Learned estimates of DFT results for materials that may not exist (not first-principles results):

[ML-r2SCAN] NiScLaGe₂ (space group #191): reflectance (633 nm) = 47.4 %